crystal, space group, method, spin polarization of the current [%]
Ba2AlIr2, C2/c, ML-DFT (r2SCAN), 4
Cr2Co12P7, P-6, ML-DFT (r2SCAN), 38
Ta5Au4Ni, P4/mmm, ML-DFT (r2SCAN), 2
Ni3Mg2, I4/mmm, ML-DFT (r2SCAN), 42